amorphous Bi59Ta41 oxide
functional: ML-r2SCAN+rVV10
remark: a learned potential made the glass
density: 8.42 g/cm³

amorphous zirconium barium aluminum oxynitride (Zr0.65Ba0.22Al0.13O0.822N0.595)
functional: ML-r2SCAN+rVV10
remark: a learned potential made the glass
density: 5.17 g/cm³

amorphous Zn0.51Ta0.29Zr0.11Mg0.09Ox
functional: ML-r2SCAN+rVV10
remark: a learned potential made the glass
density: 6.50 g/cm³

amorphous Bi43Sb40Ga17 oxide
functional: ML-r2SCAN+rVV10
remark: a learned potential made the glass
density: 7.02 g/cm³

amorphous arsenic-selenium-sulfur (30 at.% As, 40 at.% Se and 30 at.% S)
functional: ML-r2SCAN+rVV10
remark: a learned potential made the glass
density: 3.74 g/cm³

amorphous Ge56Si8Sn8S28
functional: ML-r2SCAN+rVV10
remark: a learned potential made the glass
density: 4.34 g/cm³

amorphous Zn–Te–Se (4 at.% Zn, 56 at.% Te and 40 at.% Se)
functional: ML-r2SCAN+rVV10
remark: a learned potential made the glass
density: 5.26 g/cm³

amorphous Ta0.58Al0.34Te0.08Ox
functional: ML-r2SCAN+rVV10
remark: a learned potential made the glass
density: 6.30 g/cm³

amorphous yttrium tellurium oxynitride (Y0.52Te0.48O0.888N0.568)
functional: ML-r2SCAN+rVV10
remark: a learned potential made the glass
density: 5.39 g/cm³

amorphous silicon aluminum oxynitride (Si0.72Al0.28O1.307N0.369)
functional: ML-r2SCAN+rVV10
remark: a learned potential made the glass
density: 2.63 g/cm³

amorphous Ga55Zn19Al18W8 oxide
functional: ML-r2SCAN+rVV10
remark: a learned potential made the glass
density: 5.12 g/cm³

amorphous As–Sb–Te–Se (18 at.% As, 9 at.% Sb, 50 at.% Te and 23 at.% Se)
functional: ML-r2SCAN+rVV10
remark: a learned potential made the glass
density: 5.35 g/cm³

amorphous LuTaOx (Lu:Ta = 95:5)
functional: ML-r2SCAN+rVV10
remark: a learned potential made the glass
density: 9.29 g/cm³

amorphous hafnium boron oxynitride (Hf0.89B0.11O1.034N0.607)
functional: ML-r2SCAN+rVV10
remark: a learned potential made the glass
density: 9.39 g/cm³

amorphous La0.47Ta0.45Hf0.08Ox
functional: ML-r2SCAN+rVV10
remark: a learned potential made the glass
density: 7.36 g/cm³

amorphous Ge–Te–Se–S (5 at.% Ge, 49 at.% Te, 40 at.% Se and 6 at.% S)
functional: ML-r2SCAN+rVV10
remark: a learned potential made the glass
density: 5.00 g/cm³

amorphous Ge–Si–Se (16 at.% Ge, 44 at.% Si and 40 at.% Se)
functional: ML-r2SCAN+rVV10
remark: a learned potential made the glass
density: 3.63 g/cm³

amorphous Ti0.51Zn0.31Si0.11Nb0.07Ox
functional: ML-r2SCAN+rVV10
remark: a learned potential made the glass
density: 4.23 g/cm³

amorphous Ti79N21
functional: ML-DFT-r2SCAN
remark: a learned potential made the glass
density: 4.69 g/cm³

amorphous Ti58Zr24Hf18 oxide
functional: ML-r2SCAN+rVV10
remark: a learned potential made the glass
density: 5.42 g/cm³

amorphous Ta–Zr–N (57 at.% Ta, 28 at.% Zr and 15 at.% N)
functional: ML-DFT-r2SCAN
remark: a learned potential made the glass
density: 12.22 g/cm³

amorphous Si23Al44Sr14Hf19
functional: ML-DFT-r2SCAN
remark: a learned potential made the glass
density: 5.10 g/cm³

amorphous titanium germanium silicon oxide (Ge/(Ti+Ge+Si) = 0.11, Si/(Ti+Ge+Si) = 0.11)
functional: ML-r2SCAN+rVV10
remark: a learned potential made the glass
density: 3.72 g/cm³

amorphous hafnium boron silicon oxynitride (Hf0.34B0.34Si0.32O1.569N0.174)
functional: ML-r2SCAN+rVV10
remark: a learned potential made the glass
density: 4.78 g/cm³

amorphous Ge30As17Si40Te13
functional: ML-r2SCAN+rVV10
remark: a learned potential made the glass
density: 4.33 g/cm³

amorphous Si0.59Nb0.36Ti0.05Ox
functional: ML-r2SCAN+rVV10
remark: a learned potential made the glass
density: 2.98 g/cm³

amorphous aluminum yttrium oxynitride (Al0.69Y0.31O0.6N0.6)
functional: ML-r2SCAN+rVV10
remark: a learned potential made the glass
density: 3.85 g/cm³

amorphous Si0.42Hf0.4Nb0.1La0.08Ox
functional: ML-r2SCAN+rVV10
remark: a learned potential made the glass
density: 5.46 g/cm³

amorphous Hf57Nb33La10 oxide
functional: ML-r2SCAN+rVV10
remark: a learned potential made the glass
density: 7.35 g/cm³

amorphous indium zinc gallium oxide (Zn/(In+Zn+Ga) = 0.3, Ga/(In+Zn+Ga) = 0.17)
functional: ML-r2SCAN+rVV10
remark: a learned potential made the glass
density: 6.31 g/cm³

amorphous Hf67Mg24Y9 oxide
functional: ML-r2SCAN+rVV10
remark: a learned potential made the glass
density: 8.05 g/cm³

amorphous indium tin gallium oxide (In0.8Sn0.17Ga0.03O1.585)
functional: ML-r2SCAN+rVV10
remark: a learned potential made the glass
density: 6.81 g/cm³